# ML estimates for materials that may not exist (not calculations)

ML-r2SCAN run on SiO₂/HfO₂ (amorphous, oxide dipole layer with W/Be = 75/25) (remark: a learned potential made the glass; this method failed a lab check; the HfO2 is largely crystalline) finished: Vt shift = -0.08 V
ML-r2SCAN run on amorphous SiO2/HfO2 with an oxide layer of Mn, at 3.6×10¹⁴ cations/cm² (remark: a learned potential made the glass; this method failed a lab check; the HfO2 is largely crystalline) finished: Vt shift = -0.41 V
ML-r2SCAN run on SiO₂/HfO₂ (amorphous, oxide dipole layer with Gd/La = 75/25) (remark: a learned potential made the glass; this method failed a lab check; the HfO2 is largely crystalline) finished: Vt shift = -0.51 V
ML-r2SCAN run on amorphous SiO2/HfO2 with an oxide layer of 50% Bi and 50% Ra (remark: a learned potential made the glass; this method failed a lab check; the HfO2 is largely crystalline) finished: Vt shift = -1.18 V
ML-r2SCAN run on SiO₂/HfO₂ (amorphous, oxide dipole layer with La/Ta = 50/50) (remark: a learned potential made the glass; this method failed a lab check; the HfO2 is largely crystalline) finished: Vt shift = -0.36 V
ML-r2SCAN run on a-SiO₂/(Pm,Ho)Ox/a-HfO₂ (interlayer with Pm:Ho = 50:50 and 10.9×10¹⁴ cations cm⁻²) (remark: a learned potential made the glass; this method failed a lab check; the HfO2 is largely crystalline) finished: Vt shift = -0.45 V
ML-r2SCAN run on SiO₂/HfO₂ (amorphous, oxide dipole layer with La/B = 75/25) (remark: a learned potential made the glass; this method failed a lab check; the HfO2 is largely crystalline) finished: Vt shift = -0.55 V
ML-r2SCAN run on SiO₂/HfO₂ (amorphous, oxide dipole layer with Tm/Ta = 50/50) (remark: a learned potential made the glass; this method failed a lab check; the HfO2 is largely crystalline) finished: Vt shift = -0.09 V